formula & symmetry & case & method & remark & result \\
\hline
Mg2Cr2N3O & P63/mmc & - & ML-hybrid DFT (HSE06) & - & heat of formation -1.16 eV per atom \\
amorphous Ho0.7Ti0.3O1.2N0.3 on 4H-SiC & - & - & ML-r2SCAN with hybrid band edges & a learned potential made the glass; this method failed a lab check; 4f levels left out & conduction band offset (Ho0.7Ti0.3O1.2N0.3 relative to 4H-SiC) -0.20 eV \\
non-crystalline Hf0.5Si0.14As0.36 & - & - & ML-r2SCAN+rVV10 & a learned potential made the glass & density 10.31 g/cc \\
Ta5Si3 (tantalum silicide) & #193 & neutral Va_Ta defect, Ta-rich growth conditions & ML-DFT (r2SCAN) & - & energy of formation 1.48 eV \\
non-crystalline SiTaOxNy (Si:Ta = 63:37, O:N = 64:36) & - & - & ML-DFT (r2SCAN) & a learned potential made the glass & formation energy E_f -2.14 eV per atom \\
intermetallic LiCu2Sn & #225 & - & ML-DFT (r2SCAN) & - & G 40.2 GPa \\
Cu1 K1 O8 S2 & #2 & - & ML-DFT (r2SCAN) & - & heat of formation -1.40 eV per atom \\
Be1 Sb2 Si1 & #122 & - & ML-DFT (r2SCAN) & - & static dielectric constant ε_0 12.4 \\
Ge1 Li2 S4 Si1 & #8 & - & ML-DFT (r2SCAN) & - & electron effective mass 0.56 m_e \\
CoSi2(110) contact to 1L-WSSe (Se side down) & - & - & ML-r2SCAN+rVV10 & - & unrelaxed separation energy per unit area 0.45 J m⁻² \\
intermetallic Y4Pt5Cd & #12 & - & ML-DFT (PBEsol) & - & bulk modulus B_0 119 GPa \\
Ba3 O1 Sb4(0 1 0) slab & #14 & from the bulk band edges & ML-r2SCAN+rVV10 & - & valence band maximum below the vacuum level 3.34 eV \\
intermetallic BaSr2Zn4 & #146 & - & ML-r2SCAN+rVV10 & - & heat of formation -0.18 eV per atom \\
Ca15YInGa6Ni4 & Amm2 & (010) surface & ML-BEEF-vdW, on RPBE's structures & - & adsorption energy ΔE_O calculated with the BEEF-vdW functional -2.52 eV \\
VIr3 on β-Ga2O3(001) & - & - & ML-DFT (r2SCAN) & - & interfacial energy 2.30 J m⁻² \\
Ti0.9Ta0.1O2.05/1L-MoSe2 & - & - & ML-r2SCAN with hybrid band edges & a learned potential made the glass; this method failed a lab check & conduction band offset (Ti0.9Ta0.1O2.05 relative to MoSe2) 0.04 eV \\
non-crystalline AlHfOxNy (Al:Hf = 87:13, O:N = 57:43) & - & - & ML-r2SCAN+rVV10 & a learned potential made the glass & ΔE_f -2.42 eV per atom \\
AlSb0.0625As0.9375/Al0.875Ga0.125As0.75P0.25 heterostructure, coherently strained to (001)-oriented GaAs0.25P0.75 & - & - & ML-HSE06 with spin–orbit coupling & this method failed a lab check & CBO (Al0.875Ga0.125As0.75P0.25 − AlAs0.9375Sb0.0625) 0.08 eV \\
non-crystalline Si0.61W0.2P0.19O2.295 & - & - & ML-DFT (r2SCAN) & a learned potential made the glass & ε(0) 5.09 \\
intermetallic Cr8Zn(1 1 0) slab & #139 & - & ML-DFT (r2SCAN) & - & surface formation energy 2.30 J m⁻² \\
Pb0.5Sr0.5ZrO3/Sr0.5Ba0.5HfO3 heterostructure, coherently strained to (001)-oriented SrSnO3 & - & - & an ML model of a dielectric-dependent hybrid with spin–orbit coupling & this method failed a lab check & CBO (Ba0.5Sr0.5HfO3 − Sr0.5Pb0.5ZrO3) 0.48 eV \\
Ga0.5In0.5As/GaAs heterostructure, coherently strained to (001)-oriented In0.625Al0.375As & - & - & ML-HSE06 with spin–orbit coupling & this method failed a lab check & VBO (In0.5Ga0.5As − GaAs) -0.17 eV \\
LaAl3C3 (lanthanum aluminum carbide) & #194 & (11-20) face & ML-RPBE & - & ΔE_ads(OH) at the RPBE level -1.32 eV \\
scheelite-type SrCrO4 & - & - & ML-DFT (r2SCAN) & - & hole effective mass m_p* 4.5 m_e \\